Surrogate-model predictions

| Formula | Method | Remark | Work of separation [J/m²] |
|---|---|---|---|
| cubic ZrRh$_{3}$(100)/tetragonal BaWO$_{4}$(001) interface | estimated r2SCAN+rVV10 | this method failed a lab check: work of separation | 1.6 |